Q: What does ML-r2SCAN+rVV10 shifted to the HSE06 gap give for AgPaH2Br8 (space group P-1)?
A: The ideal PCE at 0.5 μm absorber thickness (direct transitions only) is 5.9 %.

Q: What does ML-r2SCAN with HSE06 band edges give for Li substituting for Mg in MgCN2 (space group P6_3/mmc) (in the growth that favours it most) (remark: further charges may be stable)?
A: The formation energy at the VBM for charge state -1 is 3.30 eV.